Compound  Symmetry  System  Method  Remark  Result
VYN2  C2  -  ML-HSE06  -  estimated bandgap 0.6 eV
Sc (0001)/ZrO2 (001) (baddeleyite structure) stack  -  -  ML-r²SCAN+rVV10  this method failed a lab check  ideal work of separation 2.7 J/m²
InF3 (indium trifluoride)  R-3c  Zn_In center, in the growth regime where the defect forms most readily  ML-r²SCAN with HSE06 band edges  further charges may be stable  midgap formation energy 0.7 eV
BaCuMnTe3  Cmcm  neutral Ba vacancy, Ba-rich  ML-r²SCAN+rVV10  -  formation enthalpy 5.0 eV
Mg4SbBr5  P1  -  ML-r²SCAN+rVV10  -  effective mass (holes) 1.0 m0
Sn2BeMgAs4  I-4  Al_Sn center, in the growth regime where the defect forms most readily  ML-r²SCAN+rVV10 with HSE06 band edges  further charges may be stable  midgap formation energy 0.2 eV
Heusler MnRh2Si (1 1 1) surface  -  -  ML-r²SCAN  -  surface formation energy 2.0 J/m²
V2GaH6  P-1  -  ML-r²SCAN+rVV10  -  formation enthalpy -0.1 eV per atom
ordered SiSe0.0625S1.9375  P2/m  -  ML-HSE06  -  estimated bandgap 3.1 eV
Ni6As  Pbam  -  ML-r²SCAN  -  bulk modulus B 202 GPa
ZrRuSi on Si(001)  -  -  ML-r²SCAN  -  interfacial energy per unit area (γ_int) 1.1 J/m²
MgNaSCl  I-4  -  ML-HSE06  -  estimated bandgap 4.6 eV